Approximate values: calculated results with some random noise added.

With the approximate r²SCAN functional, the site energy w.r.t. the main interface site (substituting for Ga, 4th GaAs atomic layer) for tin substituted for aluminum or gallium at the interface between Al0.5Ga0.5As and the GaAs(001) substrate (1.56×10¹⁴ atoms/cm²) works out to about 0.0 eV.
For Se in place of Ge or Si at the interface of Ge on Si0.25Ge0.75(001) (1.59×10¹⁴ per cm²) (remark: the alloy is an ordered stand-in), we find the approximate r²SCAN E(Ge site, 1st atomic layer of Si0.25Ge0.75) − E(main interface site) to be about 0.14 eV.
The approximate r²SCAN result for the energy change on moving the impurity from the main interface site to the N site in the bulk of In0.25Ga0.75N of O incorporated on the N sublattice at the In0.25Ga0.75N-on-GaN(0001) interface (2.85×10¹⁴ atoms/cm²) is -0.04 eV.
Here the ΔE vs. main interface site (Si site, Si interior) for Te in place of Ge or Si at the interface of Si0.75Ge0.25 on Si(110) (1.19×10¹⁴ per cm²) (remark: the alloy is an ordered stand-in) is given by approximate r²SCAN as about 0.02 eV.
If approximate HSE06 is used for the Si0.5Ge0.5/Si(111) heterojunction with Na incorporated interstitially at the interface (1.95×10¹⁴ atoms/cm²) (remark: the alloy is an ordered stand-in), the resulting ΔE (interstitial in Si bulk minus main interface site) is about 0.2 eV.
The approximate HSE06 result for the energy change on moving the impurity from the main interface site to the Ga site in the bulk of GaAs of boron substituted for aluminum or gallium at the interface between Al0.5Ga0.5As and the GaAs(001) substrate (1.56×10¹⁴ atoms/cm²) is about 0.02 eV.
